Estimates, from a fitted model

For each compound: ML-estimated highest phonon frequency [cm⁻¹]; ML-estimated Debye temperature [K]; ML-estimated nanoindentation hardness [GPa]; ML-estimated volume per atom [Å³]
CoLi4SbO5: 730, 540, 5.1, 9.58
yttrium platinum iodide (YPtI): 196, 170, 2.47, 28.0
SeS3 (P-42_1c, #114): 457, 170, 0.72, 25.6
LiPO2: 1056, 420, 3.36, 12.29
MnSiO4: 987, 600, 12.7, 11.03
zirconium niobium carbide (Zr0.3Nb0.7C): 641, 760, 24.9, 11.52
LiSeTiAs: 383, 280, 3.15, 18.87
K2RuO3: 693, 290, 3.57, 16.46
manganese selenide (Mn3Se4): 232, 220, 1.82, 20.8
P2MoO6: 1167, 390, 7.6, 13.06
silver oxide (AgO2): 725, 310, 4.13, 12.13
Sr2Cd0.95Mg0.05WO6: 838, 360, 6.5, 13.49
Mg-Zr compound Mg0.94Zr0.06: 292, 390, 1.43, 23.3
NiV2S2.4Se1.6: 389, 330, 3.97, 16.19
Na2CoW2O8: 918, 360, 4.84, 12.00
indium monoxide: 505, 270, 4.64, 17.51
CaGe2B2O8: 1123, 560, 8.2, 10.99
Sm5As2BrO10: 760, 330, 5.3, 15.71
sodium phosphide (Na2P3) (Fmmm, #69): 483, 340, 2.62, 22.0
iron calcium oxide (Fe1.82Ca0.18O3): 695, 590, 9.4, 10.25
silver gold oxide (Ag0.9Au0.1O2): 729, 280, 3.89, 12.71
GaGe2F7: 642, 250, 2.36, 15.28
Y0.7N0.3H1.92: 2056, 480, 4.99, 9.73
Li6Br4O2: 508, 290, 1.08, 16.91